Read every value below as a machine-learned estimate of what the stated method would give, not as a calculation or measurement. Some random noise has been added.

For the relaxed work of separation (impurity left on the energetically preferred surface) of the NiAl(110)/NiSi2(110) (fluorite structure) interface with 7.8e14 atoms/cm² of O (remark: not checked against measurements), ML-r2SCAN yields 0.7 J/m².
Estimated relaxed interfacial work of separation for Mo(110) bonded to CrB-type VB(101) with 0.40 ML of Cl in between (remark: not checked against measurements) (ML-r2SCAN): about 0.4 J/m².
For Al3Sc(111) on CrB-type NbB(010) with 12.8 atoms/nm² of C where the two meet (remark: not checked against measurements), the relaxed film-substrate work of separation at the ML-r2SCAN level of theory is 2.7 J/m².
ML-r2SCAN work of separation (relaxed separated slabs minus the joined interface, per unit area, with the impurity on its preferred side) for an overlayer of TiN(001) on Ti-ended Ti2AlC(0001) (211 MAX structure) with B at 0.45 monolayer coverage at the buried interface (remark: not checked against measurements): about 2.2 J/m².
For the interface between Pt(111) and Al2O3(11-20) (corundum structure) containing an amount of F equivalent to 0.18 ML (remark: not checked against measurements), we find the ML-r2SCAN separation energy per unit area (after relaxation, impurity kept on the side that minimizes the energy) to be 1.13 J/m2.
ML-r2SCAN relaxed adhesion energy (work per area to split the interface, minimized over which surface keeps the impurity) for the Zn(0001)/HfSi(111) (FeB structure) junction incorporating 3.1 atoms/nm² of S (remark: not checked against measurements): 0.7 J/m2.
ML-r2SCAN+rVV10 | a layer of Mo(110) on a substrate of anti-anatase-type Mo2N(001) with 9.2 atoms/nm² of B sandwiched between them (remark: this method has passed no lab check, and failed one on pairs that react) | work of adhesion (energy per area to part the interface into relaxed surfaces, leaving the impurity where the energy is lower) | about 4.29 J/m2
